# Learned estimates of DFT results for possibly hypothetical materials (not first-principles results)

ML-r2SCAN+rVV10 with HSE06 band edges run on Cs₂HgO₂(101)/rhombohedral molybdenum disulfide (0001) interface, coincidence cell 2 finished: VBM of Cs₂HgO₂ relative to MoS₂ = 0.43 eV
ML-r2SCAN+rVV10 with HSE06 band edges run on Fm-3m KI(110) on P42/mnm GeO2(101) finished: VBM of KI relative to GeO₂ = 1.26 eV
ML-r2SCAN+rVV10 with HSE06 band edges run on SrZn₂As₂(101̄1)/zinc oxide (101̄0) interface finished: VBM of SrZn₂As₂ relative to ZnO = 2.56 eV
ML-r2SCAN+rVV10 with HSE06 band edges run on bismuth oxyfluoride (001)/germanium(110) interface, coincidence cell 2 finished: VBM of BiOF relative to Ge = -3.92 eV
ML-r2SCAN+rVV10 with HSE06 band edges run on gallium(III) selenide (010)/osmium diantimonide (010) interface finished: VBM of Ga₂Se₃ relative to OsSb₂ = -0.26 eV
ML-r2SCAN+rVV10 with HSE06 band edges run on ferroelectric orthorhombic zirconia(210)/KYS₂(101̄4) interface finished: VBM of ZrO₂ relative to KYS₂ = -1.86 eV
ML-r2SCAN+rVV10 with HSE06 band edges run on R-3 BaSnF6(10-10) on Fm-3m MgO(100) finished: VBM of BaSnF₆ relative to MgO = -4.61 eV
ML-r2SCAN+rVV10 with HSE06 band edges run on gallium phosphide (110)/calcium hexafluoroplatinate (123̄2) interface finished: VBM of GaP relative to CaPtF₆ = 3.25 eV
ML-r2SCAN+rVV10 with HSE06 band edges run on KNdTe₂(101̄4)/magnesium germanium nitride (010) interface (remark: 4f levels left out) finished: VBM of KNdTe₂ relative to MgGeN₂ = 1.62 eV
ML-r2SCAN+rVV10 with HSE06 band edges run on P42/nmc ZrO2(001) on I4/mmm Rb2HgO2(101) finished: VBM of ZrO₂ relative to Rb₂HgO₂ = -3.57 eV
ML-r2SCAN+rVV10 with HSE06 band edges run on silver gallium telluride (101)/tricalcium tungstate (010) interface finished: VBM of AgGaTe₂ relative to Ca₃WO₆ = 3.06 eV
ML-r2SCAN+rVV10 with HSE06 band edges run on P-3m1 Nd2O3(0001) on P4/nmm PbClF(001) (remark: 4f levels left out) finished: VBM of Nd₂O₃ relative to PbClF = 0.92 eV
ML-r2SCAN+rVV10 with HSE06 band edges run on Pm-3m SrTiO3(110) on F-43m InP(110) finished: VBM of SrTiO₃ relative to InP = -2.62 eV
ML-r2SCAN+rVV10 with HSE06 band edges run on strontium hydride (100)/tellurium trioxide (011̄2) interface finished: VBM of SrH₂ relative to TeO₃ = 1.93 eV
ML-r2SCAN+rVV10 with HSE06 band edges run on bismuth selenide (0001)/germanium(110) interface, coincidence cell 3 finished: VBM of Bi₂Se₃ relative to Ge = -0.83 eV
ML-r2SCAN+rVV10 with HSE06 band edges run on AgLaOS(001)/calcium chromate (100) interface, coincidence cell 2 finished: VBM of AgLaOS relative to CaCrO₄ = 3.09 eV
ML-r2SCAN+rVV10 with HSE06 band edges run on sodium bromide (100)/thulium nitride (100) interface (remark: 4f levels left out) finished: VBM of NaBr relative to TmN = -3.21 eV
ML-r2SCAN+rVV10 with HSE06 band edges run on silver aluminum selenide (110)/molybdenum trioxide (100) interface finished: VBM of AgAlSe₂ relative to MoO₃ = 2.59 eV
ML-r2SCAN+rVV10 with HSE06 band edges run on bismuth oxyfluoride (001)/AlGa₃N₄(010) [wurtzite (11-20)] interface finished: VBM of BiOF relative to AlGa₃N₄ = -1.94 eV
ML-r2SCAN+rVV10 with HSE06 band edges run on copper gallium sulfide (110)/indium phosphide (100) interface finished: VBM of CuGaS₂ relative to InP = -0.12 eV
ML-r2SCAN+rVV10 with HSE06 band edges run on potassium sulfide (110)/molybdenum diselenide (0001) interface finished: VBM of K₂S relative to MoSe₂ = 0.09 eV
ML-r2SCAN+rVV10 with HSE06 band edges run on tin tungstate (010)/rhombohedral alumina(011̄2) interface, coincidence cell 2 finished: VBM of SnWO₄ relative to Al₂O₃ = 2.30 eV
ML-r2SCAN+rVV10 with HSE06 band edges run on copper tungsten sulfide (001)/zinc indium selenide (100) interface finished: VBM of Cu₂WS₄ relative to ZnIn₂Se₄ = 0.43 eV
ML-r2SCAN+rVV10 with HSE06 band edges run on yttrium scandate (100)/magnesium metagermanate (110) interface finished: VBM of YScO₃ relative to MgGeO₃ = 0.46 eV
ML-r2SCAN+rVV10 with HSE06 band edges run on cadmium telluride (110)/magnesium oxide (100) interface finished: VBM of CdTe relative to MgO = 1.09 eV
ML-r2SCAN+rVV10 with HSE06 band edges run on lithium oxide (111)/boron(101̄1) interface finished: VBM of Li₂O relative to B = -3.46 eV
ML-r2SCAN+rVV10 with HSE06 band edges run on barium sulfide (100)/SrMg₂N₂(101̄1) interface finished: VBM of BaS relative to SrMg₂N₂ = -1.38 eV
ML-r2SCAN+rVV10 with HSE06 band edges run on Fm-3m SnTe(111) on Fm-3m CeO2(111) finished: VBM of SnTe relative to CeO₂ = 2.92 eV
ML-r2SCAN+rVV10 with HSE06 band edges run on magnesium iodide (0001)/HgCdO₂(111̄) interface finished: VBM of MgI₂ relative to HgCdO₂ = -0.87 eV
ML-r2SCAN+rVV10 with HSE06 band edges run on SrGa₄O₇(100)/YCuO₂(101̄0) interface finished: VBM of SrGa₄O₇ relative to YCuO₂ = -1.67 eV
ML-r2SCAN+rVV10 with HSE06 band edges run on zirconium triselenide (001)/sodium chloride (110) interface finished: VBM of ZrSe₃ relative to NaCl = 1.71 eV
ML-r2SCAN+rVV10 with HSE06 band edges run on Pnma Sn2S3(101) on P4mm BaTiO3(100) finished: VBM of Sn₂S₃ relative to BaTiO₃ = 2.35 eV